Output of a DFT surrogate for known or invented materials (not calculations)

With ML-r2SCAN meta-GGA, we obtain for InSn2SbPt2 [P2/m] a formation enthalpy of -0.46 eV atom⁻¹.
With ML-r2SCAN+rVV10, we obtain for C6H8F3NO [P21/c] a formation enthalpy of -0.58 eV atom⁻¹.
Calculations on Li3TlGa2O6 [Pmc21] with ML-r2SCAN meta-GGA yield a formation enthalpy of -1.85 eV atom⁻¹.
Calculations on SbP2N3O3F18 [P-1] with ML-r2SCAN+rVV10 yield a formation enthalpy of -2.00 eV atom⁻¹.
Calculations on Ac2TbGeBr5 [C2/m] with ML-r2SCAN+rVV10 yield a formation enthalpy of -1.95 eV atom⁻¹.
With ML-r2SCAN meta-GGA, we obtain for C19H17BrO2 [P21] a formation enthalpy of -0.09 eV atom⁻¹.
With ML-r2SCAN meta-GGA, we obtain for Mn3Ir9Ru3Pt [P4/mmm] a formation enthalpy of -0.17 eV atom⁻¹.
With ML-r2SCAN meta-GGA, we obtain for Y4ScRh2Cd [I4/mcm] a formation enthalpy of -0.57 eV atom⁻¹.